Surrogate-model predictions

[ML-r2SCAN+rVV10] Ru₂B₃(101̄0) (P6₃/mmc) on VH₂(110) (Fm3̄m): ideal work of separation = 3.73 J/m²
[ML-r2SCAN+rVV10] zircon-type ZrSiO₄(100) with a La(111) overlayer (remark: this method failed a lab check: a work of adhesion's change between two substrates): ideal work of separation = 1.56 J/m²